Surrogate-model predictions

zinc-blende GaSb, vacancy-iron pair (V_Ga–Fe_i) by ML-estimated HSE => binding energy (positive if they attract) (between neutral defects) 1.14 eV
zinc-blende SiGe (F-43m), Au on Si's site next to Au on Si's site, an ordered alloy by estimated HSE => binding energy (positive if they attract) (Au_Si(-2) + Au_Si(-1) → Au_Si–Au_Si(-3)) -0.1 eV
monoclinic ZrO2 (P21/c), niobium-selenium pair (Nb_Zr–Se_O) by ML-estimated HSE => binding energy (positive if they attract) (Nb_Zr(+1) + Se_O(0) → Nb_Zr–Se_O(+1)) 0.27 eV
rhombohedral LaAlO3 (R-3c), Be on La's site next to interstitial Na by estimated HSE => binding energy (positive if they attract) (between neutral defects) 5.5 eV
monoclinic ZnGaInO4 (P2/m), lanthanum-vacancy pair (La_Ga–V_Ga), ordered alloy structure by ML-predicted HSE => binding energy (positive if they attract) (Fermi level at the conduction band's bottom) 0.64 eV
α-Al2O3, molybdenum-scandium pair (Mo_Al–Sc_Al) by ML-predicted HSE => binding energy (positive if they attract) (Mo_Al(+1) + Sc_Al(0) → Mo_Al–Sc_Al(+1)) 0.16 eV
low quartz (SiO2), copper-nitrogen pair (Cu_i–N_i) by ML-predicted HSE => binding energy (positive if they attract) (Cu_i(+1) + N_i(+1) → Cu_i–N_i(+2)) -0.49 eV
hexagonal La2O3 (P-3m1), vacancy of La next to interstitial Cr by ML-estimated HSE => binding energy (positive if they attract) (v_La(-3) + Cr_i(+1) → v_La–Cr_i(-2)) 1.65 eV
monoclinic HfO2 (P21/c), lithium-nitrogen pair (Li_i–N_i) by ML-estimated HSE => binding energy (positive if they attract) (Fermi level at mid-gap) 0.64 eV
monoclinic Ga2O3, indium-molybdenum pair (In_Ga–Mo_Ga) by estimated HSE => binding energy (positive if they attract) (between neutral defects) 0 eV
c-In2O3, silicon-zirconium pair (Si_O–Zr_In) by ML-estimated HSE => binding energy (positive if they attract) (between neutral defects) 0.62 eV
cubic C (Fd-3m), copper-hydrogen pair (Cu_i–H_i) by ML-predicted HSE => binding energy (positive if they attract) (between neutral defects) 2.52 eV
rutile TiO2, beryllium-nickel pair (Be_i–Ni_i) by ML-estimated HSE => binding energy (positive if they attract) (Be_i(+2) + Ni_i(+1) → Be_i–Ni_i(+3)) -0.02 eV
diamond cubic Si (Fd-3m), chlorine-iron pair (Cl_i–Fe_i) by surrogate HSE => binding energy (positive if they attract) (Cl_i(0) + Fe_i(0) → Cl_i–Fe_i(0)) 0.7 eV
beta-Si3N4 (P63/m), lanthanum-magnesium pair (La_Si–Mg_Si) by ML-HSE => binding energy (positive if they attract) (between neutral defects) 1.59 eV
2H-MoS2 (P63/mmc), Nb on Mo's site next to Sn on Mo's site by ML-estimated HSE => binding energy (positive if they attract) (Nb_Mo(-1) + Sn_Mo(-2) → Nb_Mo–Sn_Mo(-3)) -0.89 eV
wurtzite AlN (P63mc), barium-lithium pair (Ba_Al–Li_Al) by surrogate HSE => binding energy (positive if they attract) (Ba_Al(-1) + Li_Al(-1) → Ba_Al–Li_Al(-2)) 0.59 eV
wurtzite GaN (P63mc), interstitial C next to interstitial vanadium (V, which isn't a vacancy) by ML-HSE => binding energy (positive if they attract) (C_i(0) + vanadium_i(0) → C_i–vanadium_i(0)) 2.23 eV
4H-SiC (P63mc), chlorine-strontium pair (Cl_C–Sr_C) by ML-HSE => binding energy (positive if they attract) (Cl_C(+3) + Sr_C(0) → Cl_C–Sr_C(+3)) 1.03 eV
ceria (CeO2), scandium-iron pair (Sc_Ce–Fe_i) by surrogate HSE => binding energy (positive if they attract) (Sc_Ce(-1) + Fe_i(+4) → Sc_Ce–Fe_i(+3)) 1.47 eV
cubic CaF2, titanium-yttrium pair (Ti_Ca–Y_Ca) by ML-HSE => binding energy (positive if they attract) (between neutral defects) 0.63 eV
zinc-blende InP, fluorine-sulfur pair (F_P–S_P) by ML-predicted HSE => binding energy (positive if they attract) (Fermi level at mid-gap) -0.12 eV
zinc-blende GaAs (F-43m), nitrogen-fluorine pair (N_As–F_i) by surrogate HSE => binding energy (positive if they attract) (N_As(0) + F_i(-1) → N_As–F_i(-1)) 0.34 eV
cubic ZnSe, beryllium-iron pair (Be_i–Fe_i) by surrogate HSE => binding energy (positive if they attract) (Be_i(+2) + Fe_i(0) → Be_i–Fe_i(+2)) 0.3 eV